Machine-learning estimates, not calculations

| Formula | Method | Remark | Result |
|---|---|---|---|
| film of TiSi (210) on SmRh (100) | ML-predicted r2SCAN+rVV10 | - | work of interfacial separation 3.83 J/m² |
| La(001) on Mo2C(110) (ζ-Fe2N structure) | ML-predicted r2SCAN+rVV10 | this method has passed no lab check, and failed one on pairs that react | work of separation (WoS) 3.13 J/m² |
| P63/mmc Cr2AlC(0001) on I4/mmm MoSi2(101) | ML-predicted r2SCAN+rVV10 | - | work of interfacial separation 4.61 J/m² |
| film of InTe (110) on NbGa3 (101) | ML-predicted r2SCAN+rVV10 | - | work of interfacial separation 1.54 J/m² |
| film of Nb3Si (110) on V5Si3 (101) | ML-predicted r2SCAN+rVV10 | - | work of interfacial separation 4.88 J/m² |
| Cu3Au (111)/LiGaO2 (010) (β-NaFeO2 structure) stack | ML-predicted r2SCAN+rVV10 | this method failed a lab check: a work of adhesion's change between two substrates | work of separation (WoS) 1.07 J/m² |
| film of PtCoO2 (0001) on NiSi2 (111) | ML-predicted r2SCAN+rVV10 | - | work of interfacial separation 5.5 J/m² |
| film of ScSb (100) on Sb2Se3 (100) | ML-predicted r2SCAN+rVV10 | this method failed a lab check: work of separation | work of interfacial separation 0.31 J/m² |